Machine-learning estimates, not calculations

ML-estimated r²SCAN gives Co migration by the interstitial mechanism in SiC (F-43m) (3C, charge 0) a migration barrier of 1.84 eV.